Surrogate-model predictions

ML-predicted r2SCAN+rVV10 predicts that P63/mmc Tc(10-10) on Cmcm InBr(010) (remark: this method failed a lab check: work of separation) has an ideal work of separation (W_sep) of 1.5 J/m2.